Properties predicted by machine learning for possibly hypothetical materials (not first-principles results)

At the ML model of the study of a defect (r2SCAN, against HSE06's band edges) level, a Mg$_{Ga}$ center in Ga$_{3}$AlN$_{4}$ (space group Cm) (remark: further charges may be stable) shows a defect formation energy E$_{f}$ (E$_{F}$ at midgap, most favorable chemical potentials) of 0.70 eV.
At the ML model of the study of a defect (r2SCAN, against HSE06's band edges) level, a H$_{i}$ center in MgMoO$_{4}$ (space group P2/c) (remark: further charges may be stable) shows a defect formation energy E$_{f}$ (E$_{F}$ at midgap, most favorable chemical potentials) of -0.57 eV.
At the ML model of the study of a defect (r2SCAN, against HSE06's band edges) level, interstitial H in ScAlSiO5 (space group C2/c) (remark: further charges may be stable) shows a defect formation energy E$_{f}$ (E$_{F}$ at midgap, most favorable chemical potentials) of 1.30 eV.
At the ML model of the study of a defect (r2SCAN, against HSE06's band edges) level, a N$_{i}$ center in SrSiO$_{3}$ (space group C2/c) (remark: further charges may be stable) shows a defect formation energy E$_{f}$ (E$_{F}$ at midgap, most favorable chemical potentials) of 4.80 eV.
At the ML-r2SCAN with HSE06 band edges level, interstitial Pr in Pr4ZrO8 (space group Pnma) (in the growth that favours it most) (remark: further charges may be stable) shows a defect formation enthalpy with the Fermi energy at midgap of -0.52 eV.
At the ML-r2SCAN with HSE06 band edges level, a Mn$_{Bi}$ center in Sr$_{2}$Bi$_{2}$O$_{2}$Se$_{3}$ (space group C2/m) (in the growth that favours it most) (remark: further charges may be stable) shows a defect formation enthalpy with the Fermi energy at midgap of 0.67 eV.
According to ML-r2SCAN+rVV10 with HSE06 band edges, a Vac$_{Cd}$ center in Mg$_{2}$HgCdSe$_{4}$ (space group Pmn2$_{1}$) (in the growth that favours it most) (remark: further charges may be stable) has a defect formation enthalpy with the Fermi energy at midgap of 1.84 eV.
According to ML-r2SCAN+rVV10 with HSE06 band edges, interstitial Ga in BGaAs2 (space group I-42d) (in the growth that favours it most) (remark: further charges may be stable) has a defect formation enthalpy with the Fermi energy at midgap of 4.57 eV.
At the ML model of the study of a defect (r2SCAN+rVV10, against HSE06's band edges) level, a Na$_{i}$ center in Sb$_{8}$Se$_{3}$S$_{9}$ (space group P-1) (remark: further charges may be stable) shows a defect formation energy E$_{f}$ (E$_{F}$ at midgap, most favorable chemical potentials) of 0.67 eV.
At the ML model of the study of a defect (r2SCAN+rVV10, against HSE06's band edges) level, interstitial H in InGa7Sb8 (space group F-43m) (remark: further charges may be stable) shows a defect formation energy E$_{f}$ (E$_{F}$ at midgap, most favorable chemical potentials) of 1.96 eV.
At the ML-r2SCAN with HSE06 band edges level, a Tm$_{Cd}$ center in Mg$_{2}$CdZnS$_{4}$ (space group I-42m) (in the growth that favours it most) (remark: further charges may be stable) shows a defect formation enthalpy with the Fermi energy at midgap of 0.54 eV.
According to an ML model of the study of a defect (r2SCAN+rVV10, against HSE06's band edges), a K$_{i}$ center in CaAgI$_{3}$ (space group R-3) (remark: further charges may be stable) has a defect formation energy E$_{f}$ (E$_{F}$ at midgap, most favorable chemical potentials) of 1.75 eV.